Q: What does ML-r2SCAN give for dizirconium oxide phosphate(20-1) (space group C2/m, no. 12)?
A: The tensile surface stress averaged over directions is 1.41 N/m.

Task: estimate the ML-r2SCAN+U result for the (201) surface of Fe2O(SO4)2 (space group C2/m).
Answer: tensile surface stress averaged over directions 0.97 N/m

Task: estimate the ML-r2SCAN result for Ti11In3Ru4O14(001) (space group C2/m, no. 12).
Answer: tensile surface stress averaged over directions 0.47 N/m

Q: What does ML-r2SCAN give for the (110) surface of Sn7In (space group P-43m)?
A: The tensile surface stress averaged over directions is 0.49 N/m.

Q: What does ML-r2SCAN give for the (001) surface of PdSiTaS3 (space group P21/m)?
A: The tensile surface stress averaged over directions is 0.45 N/m.

Q: What does ML-r2SCAN give for the (110) surface of MnNb2Se4 (space group C2/m)?
A: The tensile surface stress averaged over directions is 0.53 N/m.

Task: estimate the ML-r2SCAN result for Cu7Ni9Sn6Bi3P3(101) (space group Pm, no. 6).
Answer: tensile surface stress averaged over directions 1.00 N/m

Task: estimate the ML-r2SCAN result for Tm(PdO3)Br(100) (space group Pnma, no. 62).
Answer: tensile surface stress averaged over directions 0.28 N/m

Q: What does ML-r2SCAN give for Cr5Mn3AlB18(110) (space group P222, no. 16)?
A: The tensile surface stress averaged over directions is 2.62 N/m.

Task: estimate the ML-r2SCAN+rVV10 result for the (152) surface of Ga4GeSiAs4 (space group Imm2).
Answer: tensile surface stress averaged over directions 0.74 N/m

Task: estimate the ML-r2SCAN result for the (100) surface of CuHg2BTe4 (space group I-4).
Answer: tensile surface stress averaged over directions 0.34 N/m

Task: estimate the ML-r2SCAN+U result for MnCrGeO6(110) (space group P42nm, no. 102).
Answer: tensile surface stress averaged over directions 1.50 N/m